* β-Al1.25Ga0.75O3/β-Al0.75In0.25GaO3 on β-Ga2O3(001): an ML model of a dielectric-dependent hybrid+SOC (remark: this method failed a lab check) barrier height for holes going from the first layer to the second layer -0.15 eV
* β-Ga2O3–β-Ga0.75Al1.25O3 heterointerface, coherently strained to (001)-oriented β-Ga2O3: an ML model of a dielectric-dependent hybrid+SOC (remark: this method failed a lab check) barrier height for holes going from the first layer to the second layer 0.19 eV